Machine-learning estimates (not calculations).

| compound | symmetry | case | theory | remark | result |
|---|---|---|---|---|---|
| Sb4Pt3S | R-3m | - | ML-r²SCAN | - | estimated band gap Eg 0.00 eV |
| Ca2AgRuO6 | R3 | temperature: 300 K | ML-r²SCAN | - | κ_lat without phonon-isotope scattering 3.5 W/(m·K) |
| GaAsO4 | P3121 | aluminum incorporated on the gallium sublattice | ML-HSE06 | further charges may be stable | (+/0) thermodynamic transition level above the valence band edge 0.63 eV |
| Sr2TaCuNO4 | P-1 | temperature: 300 | ML-r²SCAN | - | isotopically pure average lattice thermal conductivity at 300 K (r2SCAN, BTE) 3.5 W/(m·K) |
| Cs5SnBi2P | P-3m1 | - | ML-r²SCAN+rVV10 | without LO-TO splitting | maximum zone-center phonon frequency (no LO-TO splitting) 285 cm^-1 |
| CdZn2S3 | Cc | nitrogen incorporated on the sulfur sublattice | ML-HSE06 | further charges may be stable | (0/−) thermodynamic transition level above the valence band edge 0.46 eV |
| crystalline Os deposited on a-ZrO2, interfacial oxygen 7 nm⁻² | - | - | ML-r²SCAN | a learned potential made the glass | unrelaxed work of separation 1.66 J/m² |
| BaTi0.75Ge0.25O3–Ba0.5Sr0.5TiO3 heterointerface on a (001) LSAT substrate | - | - | an ML model of a dielectric-dependent hybrid+SOC | this method failed a lab check | barrier height for electrons going from the first layer to the second layer 0.01 eV |
| PdZnSe3 | C2/m | - | ML-r²SCAN+rVV10 | - | G-modulus 18.0 GPa |
| CrP2 in contact with 4H-SiC(000-1) | - | - | ML-r²SCAN with HSE06 band edges | this method failed a lab check | n-SBH 1.33 eV |
| amorphous titanium lanthanum oxide (Ti0.51La0.49O1.755) | - | - | ML-r²SCAN+rVV10 | a learned potential made the glass | mass density 5.26 g/cm3 |
| PrNiRhGa2(001) surface | P4/nmm | - | ML-RPBE | - | DFT (RPBE) adsorption energy for N* -0.18 eV |